Surrogate-model predictions

## wurtzite AlN, iron atom at an interstitial site beside a nitrogen vacancy
estimated HSE06 results
binding energy when E_F lies at the valence band's top: -2.34 eV

## zinc-blende GaSb, nearest-neighbor pair of a V_Ga vacancy and substitutional As on the Sb sublattice
surrogate HSE06 results
complex binding energy with E_F at mid-gap: 0.2 eV

## HfZrO4 (Pc), interstitial C next to interstitial N, an ordered alloy
estimated HSE06 results
energy released by the reaction C_i(+2) + N_i(-1) → C_i–N_i(+1): 1.98 eV

## bulk 2H-MoS2, B on Mo's site next to Ti on Mo's site
estimated HSE06 results
binding energy at E_F = the valence band's top: 0.56 eV

## anatase TiO2, substitutional La on the Ti site in the first coordination shell of Ba substituting for Ti
ML-HSE06 results
neutral-state association energy: 0.39 eV

## theta-Al2O3, empty O lattice site with a single Ge atom replacing Al as its nearest neighbour
ML-HSE06 results
binding energy (positive if they attract) (Ge_Al(-1) + v_O(-1) + 2 e⁻ → Ge_Al–v_O(-4)): 1.57 eV

## β-Ga2O3, nearest-neighbor pair of an oxygen atom at an interstitial site and a vacancy on the gallium site
surrogate HSE06 results
stabilization energy of the pair in v_Ga(-2) + O_i(0) → v_Ga–O_i(-2): 1.55 eV

## monoclinic ZrO2, aluminum on the zirconium site paired with an extra, interstitial chlorine atom
surrogate HSE06 results
equilibrium binding energy at mid-gap: 0.96 eV